# Neural-network predictions for known or invented materials

When NiO4Y2 (I4/mmm) is calculated with ML-r2SCAN+U shifted to the HSE06 gap, the threshold energy for direct absorption of 10 per micrometer is 4.90 eV.

We ran ML-r2SCAN shifted to the HSE06 gap on FeN2Y (Cmce) and found that its threshold energy for direct absorption of 10 per micrometer is 2.47 eV.

When Ca2Ni3O5 (Cmmm) is calculated with ML-r2SCAN shifted to the HSE06 gap, the threshold energy for direct absorption of 10 per micrometer is 4.55 eV.

We ran ML-r2SCAN shifted to the HSE06 gap on Ca2IrO2 (C2/c) and found that its threshold energy for direct absorption of 10 per micrometer is 1.29 eV.

We ran ML-r2SCAN shifted to the HSE06 gap on AuF6Sn (P-1) and found that its threshold energy for direct absorption of 10 per micrometer is 4.13 eV.

When Cs2F6LuRb (P2/m) is calculated with ML-r2SCAN shifted to the HSE06 gap, the threshold energy for direct absorption of 10 per micrometer is 9.56 eV.

When C22H26CuF6N6O2Si (P-1) is calculated with ML-r2SCAN+rVV10 shifted to the HSE06 gap, the threshold energy for direct absorption of 10 per micrometer is 5.29 eV.

When AuBr7 (P-1) is calculated with ML-r2SCAN+rVV10 shifted to the HSE06 gap, the threshold energy for direct absorption of 10 per micrometer is 2.15 eV.

We ran ML-r2SCAN shifted to the HSE06 gap with spin–orbit coupling on RbK2Ag3Bi2 (R-3m) and found that its threshold energy for direct absorption of 10 per micrometer is 1.74 eV.

When C6H4IN3 (P2_1/c) is calculated with ML-r2SCAN+rVV10 shifted to the HSE06 gap, the threshold energy for direct absorption of 10 per micrometer is 3.97 eV.

When BiLiO7P2 (P2_1) is calculated with ML-r2SCAN shifted to the HSE06 gap, the threshold energy for direct absorption of 10 per micrometer is 6.15 eV.

When CaO7PbSr2 (R3) is calculated with ML-r2SCAN shifted to the HSE06 gap, the threshold energy for direct absorption of 10 per micrometer is 3.37 eV.

We ran ML-r2SCAN shifted to the HSE06 gap on Ag2Mg5Sb4 (P-42m) and found that its threshold energy for direct absorption of 10 per micrometer is 1.94 eV.

We ran ML-r2SCAN+U shifted to the HSE06 gap on MnO9Os2Sr3 (P-3m1) and found that its threshold energy for direct absorption of 10 per micrometer is 2.20 eV.

When Al2N3Si (Pmn2_1) is calculated with ML-r2SCAN shifted to the HSE06 gap, the threshold energy for direct absorption of 10 per micrometer is 5.13 eV.

When AlF2H5N2OSeSi10 (P-1) is calculated with ML-r2SCAN+rVV10 shifted to the HSE06 gap, the threshold energy for direct absorption of 10 per micrometer is 2.87 eV.

When Br6Cs2InY (Fm-3m) is calculated with ML-r2SCAN+rVV10 shifted to the HSE06 gap, the threshold energy for direct absorption of 10 per micrometer is 3.92 eV.

When C8H4FIn2OTl (P2_1/c) is calculated with ML-r2SCAN+rVV10 shifted to the HSE06 gap, the threshold energy for direct absorption of 10 per micrometer is 3.24 eV.

When Cl2H6La7O5 (Cc) is calculated with ML-r2SCAN+rVV10 shifted to the HSE06 gap, the threshold energy for direct absorption of 10 per micrometer is 1.11 eV.

We ran ML-r2SCAN+rVV10 shifted to the HSE06 gap on Cs2H5In (P4/mmm) and found that its threshold energy for direct absorption of 10 per micrometer is 4.21 eV.

When IrNa6Nb4O16Sc (P-1) is calculated with ML-r2SCAN shifted to the HSE06 gap, the threshold energy for direct absorption of 10 per micrometer is 3.40 eV.

When Hg2PbRb2Te4 (C2/m) is calculated with ML-r2SCAN+rVV10 shifted to the HSE06 gap, the threshold energy for direct absorption of 10 per micrometer is 2.21 eV.

We ran ML-r2SCAN+U shifted to the HSE06 gap on CrMg30O32Zn (P4/mmm) and found that its threshold energy for direct absorption of 10 per micrometer is 6.62 eV.

We ran ML-r2SCAN+U shifted to the HSE06 gap on AuAl7W12O48 (P1) and found that its threshold energy for direct absorption of 10 per micrometer is 4.21 eV.

We ran ML-r2SCAN+rVV10 shifted to the HSE06 gap on CsSrSb (P4/nmm) and found that its threshold energy for direct absorption of 10 per micrometer is 2.57 eV.

When CaCuF6Fr (Imma) is calculated with ML-r2SCAN+U shifted to the HSE06 gap, the threshold energy for direct absorption of 10 per micrometer is 3.78 eV.

We ran ML-r2SCAN+U shifted to the HSE06 gap on BaLaNbO6Sr (P-1) and found that its threshold energy for direct absorption of 10 per micrometer is 5.25 eV.

We ran ML-r2SCAN+rVV10 shifted to the HSE06 gap on Ge7H11O15S2Sc3 (P-1) and found that its threshold energy for direct absorption of 10 per micrometer is 4.81 eV.

When CrCs2O4Rb (C2) is calculated with ML-r2SCAN shifted to the HSE06 gap, the threshold energy for direct absorption of 10 per micrometer is 4.50 eV.

When Br2Cs2I4Ta (C2/m) is calculated with ML-r2SCAN+rVV10 shifted to the HSE06 gap, the threshold energy for direct absorption of 10 per micrometer is 2.49 eV.

We ran ML-r2SCAN+rVV10 shifted to the HSE06 gap on Br5Cs2HfI (I4mm) and found that its threshold energy for direct absorption of 10 per micrometer is 4.08 eV.

We ran ML-r2SCAN shifted to the HSE06 gap on NNbO6Sr (P-31c) and found that its threshold energy for direct absorption of 10 per micrometer is 4.79 eV.